- Cs$_5$Rb$_2$Sn$_3$Bi$_4$P [Pnma]: ML-r2SCAN+rVV10 effective mass (holes) 2.00 m0
- C2/m Al2O3(100) on Pa-3 CoS2(100): ML-r2SCAN+rVV10 (remark: this method failed a lab check) ideal work of separation 0.51 J m-2